Calculated results with some random noise added

compound	space group	system	method	remark	result
wurtzite AlN	-	Be on the Al site next to Ti substituting for Al	approximate HSE06	-	binding energy (positive if they attract) (Be_Al(-1) + Ti_Al(+1) → Be_Al–Ti_Al(0)) 0.52 eV
wurtzite ZnO	P63mc	Li substituting for Zn next to S at an O site	approximate HSE06	Li_Zn–S_O(+5) can rearrange into a lower defect; Li_Zn–S_O(+5) may not be converged; a level of Li_Zn(0) may be missing; Li_Zn probably holds its hole too weakly here; the host may rearrange around S_O(+2)	pair binding energy (Li_Zn(0) + S_O(+2) + 3 h⁺ → Li_Zn–S_O(+5)) 3.13 eV
monoclinic HfO2	-	Si replacing a Hf atom next to substitutional Y on the Hf sublattice	approximate HSE06	-	binding energy (attraction positive) for Si_Hf(0) + Y_Hf(-1) → Si_Hf–Y_Hf(-1) 0 eV
alpha-Al2O3	R-3c	C occupying one Al site and a single Ga atom replacing Al on neighbouring sites	approximate HSE06	-	transition level above valence band (+3/+2) 0.13 eV
4H-SiC	-	single Al atom replacing Si and an empty Si lattice site side by side	approximate HSE06	Al_Si–v_Si(-1) can rearrange into a lower defect; Al_Si–v_Si can rearrange into a lower defect; v_Si can rearrange into a lower defect	binding energy (positive if they attract) (Al_Si(-1) + v_Si(0) → Al_Si–v_Si(-1)) -0.24 eV
h-BN	-	Mg on B's site next to N on B's site	approximate HSE06	Mg_B–N_B(-2) has rearranged away from the named sites; some electrons of Mg_B–N_B(-2) may be the host's own; the host may rearrange around Mg_B–N_B(-2)	E(-1/-2) − E_VBM 4.75 eV
wurtzite GaN	-	vacancy left by a missing N atom as a nearest neighbour of Sc substituting for Ga	approximate HSE06	-	binding energy for E_F pinned at the conduction band's bottom 0.76 eV
α-quartz SiO2	P3221	Zr at a Si site beside substitutional S on the O sublattice	approximate HSE06	the host may rearrange around S_O–Zr_Si(+2)	+2/+1 ionization level above the VBM 1.63 eV
tetragonal ZrO2	-	interstitially diffusing Zn carrying total charge 0	approximate r2SCAN	The r2SCAN search in the smaller supercell gave a path whose top lies 0.3 eV above this path's highest saddle in that same cell; With this defect the whole of the smaller supercell can distort from the tetragonal structure, and fall in r2SCAN by 1.5 eV; The lowest form's or the saddle's largest moves, in the smaller cell and then in HSE06, add up to over 0.8 Å, so HSE06's value is less sure	migration barrier (within the (0 0 1) plane) 1.21 eV
bromellite (BeO)	-	B_Be substitutional defect and F on the O sublattice on neighbouring sites	approximate HSE06	B_Be–F_O(-3) can rearrange into a lower defect; B_Be–F_O can rearrange into a lower defect	-2/-3 thermodynamic level (from VBM) 7.67 eV